Approximate values from a learned model for materials that may not exist (not calculations)

AgZn7Sn8O16 in R-3m, rhombohedral
functional: ML-r2SCAN+U
E: 70 GPa

Zr2SeS2 in C2/m, monoclinic
functional: ML-r²SCAN
E: 116 GPa

NbPd2P in Cmcm, orthorhombic
functional: ML-r²SCAN
E: 171 GPa

AgCd7Co8O16 in R-3m, rhombohedral
functional: ML-r2SCAN+U
E: 140 GPa